Machine-learning estimates, not calculations

formula, method, remark, result
Be(0001) deposited on C54-type TiSi2(010), surrogate r2SCAN+rVV10, "this method has passed no lab check, and failed one on pairs that react", work of separation (WoS) 2.55 J m-2
Ir3Ge7(110) grown on VB(111), surrogate r2SCAN+rVV10, -, work of interfacial separation 3.14 J m-2
Pt3Sn(111) deposited on MgSiN2(100), surrogate r2SCAN+rVV10, this method failed its lab check, work of separation (WoS) 2.17 J m-2
C2/m NbSb2(20-1) on Fdd2 Sr3As4(010), surrogate r2SCAN+rVV10, this method failed a lab check: work of separation, work of interfacial separation 0.88 J m-2
ZnSnSb2(101) grown on CoF2(100), surrogate r2SCAN+rVV10, -, work of interfacial separation 0.56 J m-2
P63/mmc Ru(0001) on Pm-3m Ca3BiN(100), surrogate r2SCAN+rVV10, this method failed a lab check: work of separation, work of interfacial separation 1.87 J m-2
Ti2AlN(0001) grown on SrCO3(001), surrogate r2SCAN+rVV10, this method failed a lab check: work of separation, work of interfacial separation 0.88 J m-2
ScPd3(100) grown on Ir3Si4(100), surrogate r2SCAN+rVV10, -, work of interfacial separation 3.98 J m-2
V(110) grown on Ag3Sn(001), surrogate r2SCAN+rVV10, -, work of interfacial separation 3.1 J m-2
Sr2SnS4(100) grown on LiB3O5(100), surrogate r2SCAN+rVV10, -, work of interfacial separation 0.69 J m-2
WN(10-10) grown on ZrIr3(111), surrogate r2SCAN+rVV10, -, work of interfacial separation 2.6 J m-2
Zr5Al3C(10-10) grown on MoP(10-10), surrogate r2SCAN+rVV10, -, work of interfacial separation 3.35 J m-2